Learned estimates of DFT results for possibly hypothetical materials (not calculations).

ML-r²SCAN+rVV10 predicts that Cmcm BaPdS2(110) on P-62m TaN(11-20) (remark: this method failed a lab check) has a W_sep of 0.68 J m⁻².

ML-r²SCAN+rVV10 gives Fm-3m CaO(100) on top of F-43m AlP(100), fit 2 (remark: this method failed a lab check) a W_sep of 1.36 J m⁻².